K2AgCl3 in #15 by ML-r2SCAN+rVV10 shifted to the HSE06 gap -> α at 589 nm (direct transitions only) 0.0 per μm
Pt3SnO8 in P2/m by ML-r2SCAN shifted to the HSE06 gap -> α at 589 nm (direct transitions only) 0.1 per μm
C4B2RbN3O4 in P21/c by ML-r2SCAN+rVV10 shifted to the HSE06 gap -> α at 589 nm (direct transitions only) 0.0 per μm
Ca3PI3 in #11 by ML-r2SCAN+rVV10 shifted to the HSE06 gap -> α at 589 nm (direct transitions only) 0.0 per μm
Sr2CaBr6 in #2 by ML-r2SCAN+rVV10 shifted to the HSE06 gap -> α at 589 nm (direct transitions only) 0.0 per μm
FeAc(AsO4)2 in #119 by ML-r2SCAN+U shifted to the HSE06 gap -> α at 589 nm (direct transitions only) 0.0 per μm
Rb2In2RuO6 in #12 by ML-r2SCAN shifted to the HSE06 gap -> α at 589 nm (direct transitions only) 3.3 per μm
Tl2KAuO2 in #136 by ML-r2SCAN+rVV10 shifted to the HSE06 gap -> α at 589 nm (direct transitions only) 0.7 per μm
K2I3O8(IO3) in #173 by ML-r2SCAN shifted to the HSE06 gap -> α at 589 nm (direct transitions only) 0.0 per μm
SnSi2Se6 in #15 by ML-r2SCAN+rVV10 shifted to the HSE06 gap -> α at 589 nm (direct transitions only) 1.0 per μm
MnCa(BO3)2 in #148 by ML-r2SCAN+U shifted to the HSE06 gap -> α at 589 nm (direct transitions only) 0.0 per μm
RbInCl2F2 in #123 by ML-r2SCAN+rVV10 shifted to the HSE06 gap -> α at 589 nm (direct transitions only) 0.0 per μm
Bi4O7 in #2 by ML-r2SCAN+U shifted to the HSE06 gap -> α at 589 nm (direct transitions only) 0.1 per μm
K3AuH4 in #31 by ML-r2SCAN shifted to the HSE06 gap -> α at 589 nm (direct transitions only) 0.0 per μm
C6H11N3O6 in #2 by ML-r2SCAN+rVV10 shifted to the HSE06 gap -> α at 589 nm (direct transitions only) 0.0 per μm
Sr2Ca2BiSbO in #107 by ML-r2SCAN shifted to the HSE06 gap+SOC -> α at 589 nm (direct transitions only) 6.9 per μm